Estimated by a model fitted to DFT

Calculations on interstitial Mn directly beside interstitial Mn in 2H-WSe2 with estimated HSE06 (remark: shallow levels aren't counted) yield a location of ε(+3/+2) above the valence band edge of 0.22 eV.
With surrogate HSE06, we obtain for a Co_i interstitial beside Ag replacing a Si atom in silicon (remark: shallow levels aren't counted) a location of ε(+1/0) above the valence band edge of 0.39 eV.
Calculations on a Fe atom occupying a Hf site next to an extra, interstitial K atom in HfZrO4 (space group Pc) (an ordered alloy) with estimated HSE06 (remark: shallow levels aren't counted) yield a ε(-1/-2) referenced to the valence band edge of 5.08 eV.
Calculations on a complex of Cl replacing a N atom and substitutional Si on the B sublattice in cubic BN with ML-HSE06 (remark: shallow levels aren't counted) yield a ε(0/-1) − E_V of 5.56 eV.